Estimated by a model fitted to DFT

compound & method & remark & work of separation [J m-2] \\
\hline
Pm-3m ScRh3(100) on P63mc MgTe(11-20) & surrogate r²SCAN+rVV10 & this method failed a lab check: work of separation & 2.05 \\
Cmcm VB(001) on Cmcm Nb2B3(010) & surrogate r²SCAN+rVV10 & - & 4.55 \\
GaSb (110) (F$\bar{4}$3m) on CuInS$_{2}$ (101) (I$\bar{4}$2d) & surrogate r²SCAN+rVV10 & - & 0.74 \\
Bi$_{2}$Ir$_{2}$O$_{7}$ (110) (Fd$\bar{3}$m) on Ge (110) (Fd$\bar{3}$m) & surrogate r²SCAN+rVV10 & this method failed a lab check: work of separation & 2.11 \\